ML-r²SCAN gives GaAg23BAs7S32 [Cm] (remark: without LO-TO splitting) an ω_max(Γ) of 504 cm⁻¹.
ML-r²SCAN predicts that U2Na2O7 [Imma] (remark: without LO-TO splitting) has an ω_max(Γ) of 807 cm⁻¹.
ML-r²SCAN+U gives NdAl2GaNi2O8 [P21] (remark: without LO-TO splitting) an ω_max(Γ) of 789 cm⁻¹.
ML-r²SCAN gives AlScAg2O4 [P2/m] (remark: without LO-TO splitting) an ω_max(Γ) of 705 cm⁻¹.
ML-r²SCAN predicts that TlLiS2 [R-3m] (remark: without LO-TO splitting) has an ω_max(Γ) of 293 cm⁻¹.
ML-r²SCAN gives Tb2CdGeN4 [I-42m] (remark: without LO-TO splitting) an ω_max(Γ) of 707 cm⁻¹.
ML-r²SCAN gives Ga4YLa3O12 [R3c] (remark: without LO-TO splitting) an ω_max(Γ) of 711 cm⁻¹.
ML-r²SCAN predicts that LaY2GaO6 [Fm-3m] (remark: without LO-TO splitting) has an ω_max(Γ) of 675 cm⁻¹.
ML-r²SCAN predicts that Ti5NbCu2O10 [P63/mmc] (remark: without LO-TO splitting) has an ω_max(Γ) of 709 cm⁻¹.
ML-r²SCAN+rVV10 predicts that CaAg2GeSe2S2 [C2] (remark: without LO-TO splitting) has an ω_max(Γ) of 382 cm⁻¹.
ML-r²SCAN predicts that Ni3Se2O6Cl2 [C2/c] (remark: without LO-TO splitting) has an ω_max(Γ) of 869 cm⁻¹.
ML-r²SCAN predicts that Al9Y6Br5O20 [Cmcm] (remark: without LO-TO splitting) has an ω_max(Γ) of 956 cm⁻¹.
ML-r²SCAN predicts that Sn2MnY6S14 [P3] (remark: without LO-TO splitting) has an ω_max(Γ) of 391 cm⁻¹.
ML-r²SCAN gives TaGe [P213] (remark: without LO-TO splitting) an ω_max(Γ) of 265 cm⁻¹.
ML-r²SCAN gives Cr5TlSe8 [Cm] (remark: without LO-TO splitting) an ω_max(Γ) of 292 cm⁻¹.
ML-r²SCAN predicts that ThSr2F8 [I4/mmm] (remark: without LO-TO splitting) has an ω_max(Γ) of 453 cm⁻¹.